Surrogate-model predictions

## BN [F-43m], Ga on B's site next to Li on B's site
estimated HSE results
binding energy of the complex ((Ga(B)-Li(B))[0] formed from Ga(B)[0] + Li(B)[0], isolated defects minus complex): 0.51 eV

## low quartz (SiO₂), C–Cu defect pair (CSi–CuSi)
ML-estimated HSE results
binding energy of the complex (EF at the VBM, isolated defects minus complex): 0.99 eV